Throughout this document, values are a machine-learned model's estimates of what the named functional would produce, not calculations or measurements. Some random noise has been added.

Our surrogate r2SCAN+rVV10 estimate of the interfacial work of separation (both surfaces relaxed, impurity retained by the one that binds it more strongly) for NiAl (110) bonded to CoSi2 (111) with O at 8.2 atoms per nm² in between (remark: this method has passed no lab check, and failed one on pairs that react) is 1.9 J m-2.
Our surrogate HSE06 estimate of the binding energy (> 0 is attractive) for neutral pair from neutral constituents for a tungsten interstitial defect neighboring a fluorine interstitial defect (W<sub>i</sub>–F<sub>i</sub>) in zinc blende SiGe (modeled as an ordered alloy) is about 1.5 eV.
Note that the surrogate HSE06 trapping energy (energy released when the neutral cluster binds one more neutral interstitial) for the Si3V cluster in diamond-cubic germanium after capturing Cr at an interstitial site is 3.70 eV.
We report the surrogate HSE06 binding energy (positive if they attract) (between neutral defects) for C on Al's site next to Ga on Al's site in α-Al2O3 (R-3c) as 0.9 eV.
The surrogate HSE06 prediction for the pairing energy for neutral pair from neutral constituents (energy released on pairing) of Cu on Si's site next to Ta on Ge's site in zinc-blende SiGe (F-43m, an ordered alloy) is 1.88 eV.
Going by surrogate HSE06, the incremental interstitial binding energy for the defect in diamond-cubic Ge (Fd-3m) made by adding interstitial Zn to a dopant-vacancy complex of composition C3V (remark: all defects neutral) should be 5.11 eV.
Question: For an interface holding Cl at 1/4 monolayer coverage between Co (0001) and YOF (0001) (remark: this method failed a lab check: a work of adhesion's change between two substrates), what is the work of separation (relaxed separated slabs minus the joined interface, per unit area, with the impurity on its preferred side) in surrogate r2SCAN+rVV10? Answer: 0.3 J m-2.
In the case of V<sub>Ge</sub>-Be<sub>Ge</sub> in germanium, the E<sub>bind</sub> for neutral defects (isolated defects minus complex) from surrogate HSE06 is about 0.7 eV.
Estimated association energy for neutral defects (isolated defects minus complex) for Hf on Sn's site next to interstitial Nb in alpha-SnO (P4/nmm) (surrogate HSE06): 0.3 eV.
